orthorhombic Ca(OH)2 (space group Pnma, #62) / ML-r2SCAN meta-GGA / phonon cutoff frequency: 3768 cm^-1
tetragonal Ag4ZrSe4 (space group I-42m, #121) / ML-r²SCAN+rVV10 / phonon cutoff frequency: 280 cm^-1
monoclinic Ca3HfZr2N6 (space group C2/m, #12) / ML-r2SCAN meta-GGA / phonon cutoff frequency: 653 cm^-1
Ag2NiTi2S6 (space group P-31m) / ML-r2SCAN meta-GGA / phonon cutoff frequency: 373 cm^-1
rhombohedral RuCo2Ni (space group R-3m, #166) / ML-r2SCAN meta-GGA / phonon cutoff frequency: 292 cm^-1
tetragonal Al2SiMo2Au6O16 (space group I41md, #109) / ML-r2SCAN meta-GGA / phonon cutoff frequency: 979 cm^-1
KNb3O8 (space group Pbcn) / ML-r2SCAN meta-GGA / phonon cutoff frequency: 994 cm^-1
tetragonal HgBeTe2 (space group P-4m2, #115) / ML-r2SCAN meta-GGA / phonon cutoff frequency: 458 cm^-1
Y4Al3PdRh6 (space group F-43m) / ML-r2SCAN meta-GGA / phonon cutoff frequency: 326 cm^-1
cubic ThPo7O16 (space group Fm-3m, #225) / ML-r2SCAN meta-GGA / phonon cutoff frequency: 666 cm^-1
monoclinic Sr3HfTi2N6 (space group C2/m, #12) / ML-r2SCAN meta-GGA / phonon cutoff frequency: 710 cm^-1
BaHo2PtO5 (space group P4/mbm) / ML-r2SCAN meta-GGA / phonon cutoff frequency: 752 cm^-1
hexagonal Sc2GeS5 (space group P63/mmc, #194) / ML-r2SCAN meta-GGA / phonon cutoff frequency: 440 cm^-1
Sb8Se3S9 (space group P21/c) / ML-r²SCAN+rVV10 / phonon cutoff frequency: 333 cm^-1
triclinic BaSr2Ga6O12 (space group P-1, #2) / ML-r2SCAN meta-GGA / phonon cutoff frequency: 814 cm^-1
tetragonal Ba2VWO6 (space group I4/mmm, #139) / ML-r²SCAN+U / phonon cutoff frequency: 772 cm^-1